Estimates, from a fitted model

ML-estimated bandgap [electronvolts]
Bi$_{0.9}$Sb$_{0.1}$SeBr (Pnma) | 1.6
TbHS$_{0.99}$Te$_{0.01}$O$_{5}$ | 6.0
HfTiGe2O8 | 3.9
SnSe0.2S1.8 | 1.9
Ba0.8Cu0.2Sb2O4 | 2.2
Bi3 Br8 P1 S3 | 2.1
Ga$_{0.2}$In$_{0.8}$Sb (F$\bar{4}$3m) | 0.24
As3CrCs4Se7 | 1.2
Rb2 Se4 Zn3 | 3.0
Ag1 In1 Se6 Zn4 | 1.8
Y$_{3.8}$Sm$_{0.2}$GaSbS$_{9}$ | 2.1
Ge$_{0.2}$Te$_{0.3}$Pb$_{0.8}$Se$_{0.7}$ | 0.32
Cs1 O6 S2 Sc1 (Pnma) | 5.6
Ag2 Ba3 Pt2 Se8 | 1.1
Zr$_{1.03}$Te$_{0.3}$Se$_{1.7}$ | 0.67
MgAlHSe3 | 3.7
H$_{6}$C$_{2}$B$_{2}$S$_{3}$ | 4.3
Gd1 In3 Mg4 S10 | 2.8
Si$_{0.05}$Ge$_{0.95}$P | 1.1
Ge$_{0.2}$Si$_{0.8}$S$_{2}$ | 3.6
Co3 Fe1 I6 Na6 O4 | 2.6
Cu1.8Ni0.2O | 2.4
Al$_{0.46}$Cd$_{0.55}$Sb$_{0.45}$Te$_{0.54}$ | 1.8
Rb₁.₇Cs₀.₃PtCl₆ | 2.1
SbPS | 1.5
Na3GaH8O7 | 5.2
O3 Tl1 Tm1 (Ia$\bar{3}$) | 2.7
EuGdRbSe3 | 2.1
Cd$_{0.14}$In$_{0.96}$Te$_{0.04}$As$_{0.86}$ | 0.44
Hf1 Se5 Tb2 | 0.8
Cs2ErHgBiS5 | 2.2
B1 Cl1 Mn2 N2 | 3.0